Machine-learning estimates for real and hypothetical materials (not first-principles results)

Crystal, Symmetry, Method, Remark, Result
orthorhombic HfRuB, Pbam, ML-DFT-r2SCAN, -, predicted band gap E_g 0.00 eV
(0001)-oriented hexagonal SbPd2Te2 surface, P63/mmc, ML-DFT-r2SCAN, -, surface energy per unit area 0.15 J m⁻²
LaGaO3/NaSbO3 on LaAlO3(001), -, an ML model of a dielectric-dependent hybrid + SOC, this method failed a lab check, valence band lineup (LaGaO3 measured from NaSbO3) 0.92 eV
Na2Sn(Er2O4)2, C2/c, ML-DFT-r2SCAN, -, "κ_L (avg., isotopically pure, 300 K, r2SCAN-BTE) 3.22 W/mK"
(110)-oriented tetragonal Sn5PoS4 surface, I4mm, ML-r2SCAN+rVV10, -, valence band maximum below the vacuum level 4.46 eV
monoclinic ordered KIn0.75Al0.25P, Pm, ML-DFT-r2SCAN, -, "κ_L (avg., isotopically pure, 300 K, r2SCAN-BTE) 1.80 W/mK"
cubic Cs2SrBeCl6, Fm-3m, ML-r2SCAN+U+rVV10, -, electron effective mass 0.40 m₀
InGaN2 (010) [wurtzite (10-10)] grown on AgScO2 (0001), -, ML-r2SCAN+rVV10 with HSE06 band edges, -, valence band lineup (InGaN2 measured from AgScO2) -0.09 eV
amorphous As62B22Mg16 oxide, -, ML-r2SCAN+rVV10, a learned potential made the glass, Young's modulus (Y) 49.6 GPa
rhombohedral Ca2AsBr, R-3m, ML-DFT-r2SCAN, -, high-frequency dielectric constant ε_∞ (r2SCAN) 5.32
(21-31)-oriented hexagonal Nb3Te4 surface, P63/m, ML-r2SCAN+D4, -, workfunction 4.45 eV
(001)-oriented tetragonal Ti12Mn2Ga9Cu surface, P4/mmm, ML-DFT-r2SCAN, -, ΔE_H* (r2SCAN) -0.73 eV
Pm-3m Ca3PN(100) on P63mc ZnO(10-10), -, ML-r2SCAN+rVV10, this method failed a lab check, work of separation 1.85 J m⁻²
(20-1)-oriented monoclinic ZrCu4Mg surface, C2/m, ML-DFT-r2SCAN, -, surface energy per unit area 1.58 J m⁻²
Ca(OH)I·4H2O, P-1, ML-DFT-HSE06, -, predicted band gap E_g 5.13 eV
monoclinic MnGa2Si3, P21/c, ML-DFT-r2SCAN, -, formation energy per atom 0.00 eV/atom